Machine-learning estimates, not calculations

surrogate r2SCAN+rVV10 run on Fm-3m Rb2TeCl6(111) on R-3m BaTiF6(11-20) finished: work of separation = 0.3 J/m²
surrogate r2SCAN+rVV10 run on Ta2Ni(110) covered by AuSn4(001) finished: work of separation = 3.32 J/m²
surrogate r2SCAN+rVV10 run on NdCd(110) covered by Zr(0001) finished: work of separation = 2.55 J/m²
surrogate r2SCAN+rVV10 run on Hf(0001)/NiSi2(111) (fluorite type) (remark: this method has passed no lab check, and failed one on pairs that react) finished: work of separation = 3.67 J/m²
surrogate r2SCAN+rVV10 run on ThN(111) covered by Pt3Si(110) finished: work of separation = 4.57 J/m²
surrogate r2SCAN+rVV10 run on AuSn4(001) covered by SrAg5(0001) finished: work of separation = 1.42 J/m²
surrogate r2SCAN+rVV10 run on RbO(011) covered by LiNbO2(0001) finished: work of separation = 1.06 J/m²
surrogate r2SCAN+rVV10 run on SrHfO3(001) covered by YB6(110) (remark: this method failed a lab check: work of separation) finished: work of separation = 2.16 J/m²
surrogate r2SCAN+rVV10 run on R-3m BaSiF6(10-10) on I4/mcm Ba3SiO5(001) finished: work of separation = 0.79 J/m²
surrogate r2SCAN+rVV10 run on V3Si(110) covered by TiAl(001) finished: work of separation = 4.43 J/m²
surrogate r2SCAN+rVV10 run on TiSi2(111) (Fddd) covered by FePt(001) finished: work of separation = 4.4 J/m²
surrogate r2SCAN+rVV10 run on HfSe2(0001) covered by MoP2(010) (remark: this method failed a lab check: work of separation) finished: work of separation = 0.28 J/m²
surrogate r2SCAN+rVV10 run on Cr(110)/LaAlO3(11−20) (rhombohedral perovskite type) (remark: this method failed a lab check: a work of adhesion's change between two substrates) finished: work of separation = 1.89 J/m²
surrogate r2SCAN+rVV10 run on Fm-3m Cu(100) on Fm-3m Au(111) finished: work of separation = 3.04 J/m²
surrogate r2SCAN+rVV10 run on P42/mnm TaO2(100) on R-3 CaPdF6(01-12) (remark: this method failed a lab check: work of separation) finished: work of separation = 3.53 J/m²
surrogate r2SCAN+rVV10 run on RbLuSe2(0001) covered by MnGa(001) (remark: this method failed a lab check: work of separation) finished: work of separation = 0.32 J/m²
surrogate r2SCAN+rVV10 run on Fm-3m Ag(100) on Pm-3m HoTl(110) finished: work of separation = 1.96 J/m²
surrogate r2SCAN+rVV10 run on triclinic HfZrO4(001) [baddeleyite (001)] covered by MnS(100) finished: work of separation = 1.57 J/m²
surrogate r2SCAN+rVV10 run on NaF(100) covered by Sc4C3(100) finished: work of separation = 0.88 J/m²
surrogate r2SCAN+rVV10 run on Fm-3m Al(111) on Pm-3m Sc3InN(110) finished: work of separation = 1.81 J/m²
surrogate r2SCAN+rVV10 run on Pm-3m CoGa(110) on P-3m1 PtTe2(0001) finished: work of separation = 1.11 J/m²
surrogate r2SCAN+rVV10 run on AlB2(10-12) covered by Nb2C(201) finished: work of separation = 3.83 J/m²
surrogate r2SCAN+rVV10 run on Tl(0001)/VSi2(0001) (C40 type) (remark: this method has passed no lab check, and failed one on pairs that react) finished: work of separation = 1.37 J/m²
surrogate r2SCAN+rVV10 run on Pm-3m MgPd(110) on P63/mcm Zr5Si3(10-10) finished: work of separation = 3.11 J/m²
surrogate r2SCAN+rVV10 run on cubic ZrO2(110) covered by In(001) (remark: this method failed a lab check: work of separation) finished: work of separation = 0.78 J/m²
surrogate r2SCAN+rVV10 run on ScGe(010) covered by VTc(110) finished: work of separation = 3.07 J/m²
surrogate r2SCAN+rVV10 run on TiGe2(010) covered by CoGa3(111) finished: work of separation = 2.12 J/m²
surrogate r2SCAN+rVV10 run on KErTe2(11-20) covered by CrB(021) (remark: this method failed a lab check: work of separation) finished: work of separation = 1.68 J/m²
surrogate r2SCAN+rVV10 run on MgBr2(0001) covered by Ti5Se4(100) (remark: this method failed a lab check: work of separation) finished: work of separation = 0.21 J/m²
surrogate r2SCAN+rVV10 run on Zn3Mo2O9(001) covered by Y2C(10-14) (remark: this method failed a lab check: work of separation) finished: work of separation = 2.81 J/m²
surrogate r2SCAN+rVV10 run on Cu3Sn(100) covered by FePd(001) finished: work of separation = 3.05 J/m²
surrogate r2SCAN+rVV10 run on Ti2AlN(0001) covered by PdAs2(100) finished: work of separation = 3.91 J/m²